In place of calculations or measurements, all entries below give a machine-learned model's estimate of what the named method would yield. Some random noise has been added.

System: the first-neighbour pair formed by La at a site normally held by Ge and the Ni-on-Ge substitution in SiGe (F-43m); functional: ML-estimated HSE06; neutral binding energy (referenced to the two isolated neutral defects, positive if pairing is favoured): 1.4 eV.
The entry for Ge (Fd-3m) with Cd on the Ge sublattice sitting right next to substitutional Pd records the ML-estimated HSE06 neutral-state binding energy as 1.2 eV.
We consider the first-neighbour pair formed by interstitial Al and an extra Al atom between lattice sites in SiGe, ordered as zinc blende (the real alloy is random), for which the ML-estimated HSE06 defect-pair binding energy (all species neutral, positive for attraction) is 0.9 eV.
ML-estimated HSE06 | Mg substituting for Si adjacent to one Y atom in place of a host Ge atom in SiGe | defect binding energy (pair and separate parts all uncharged, positive means bound) | 2.1 eV
For reference, the ML-estimated HSE06 defect binding energy (pair and separate parts all uncharged, positive means bound) for Pd at an interstitial site and one Sc atom in an interstitial position on neighbouring sites in Si is about 1.2 eV.
Evaluating the overall binding energy for a vacancy with one In and two Bi on neighbouring lattice sites in germanium (remark: all defects neutral) with ML-estimated HSE06 gives about 4.0 eV.
Checked the ML-estimated HSE06 binding energy (cost of moving the two defects far apart, all species neutral) for the Na-on-Si substitution and the Co interstitial in adjacent positions in the SiGe, ordered as zinc blende (the real alloy is random) lattice and got about 2.12 eV.
We consider a single Al atom replacing Si and a single C interstitial side by side in SiGe (remark: all defects neutral), for which the ML-estimated HSE06 defect-pair binding energy is 1.2 eV.
With the ML-estimated HSE06 functional, the binding energy of the added interstitial for the N interstitial bound to the Sn3V cluster in silicon (remark: all defects neutral) works out to 3.15 eV.
We report the ML-estimated HSE06 complex binding energy (sum of the two neutral formation energies minus that of the neutral pair) for Ge with Ba on a host lattice site sitting right next to interstitial Pt as about 2.4 eV.
